Within ML-r2SCAN+rVV10, glassy Y0.74Hf0.26OxNy (N/(N+O) = 0.42) (remark: a learned potential made the glass) is found to have a Young's modulus of 115 GPa.
Within ML-r2SCAN, a-Fe76Nb5P19 (remark: a learned potential made the glass; the modulus is about 15% above a fully relaxed glass's) is found to have a Young's modulus of 148 GPa.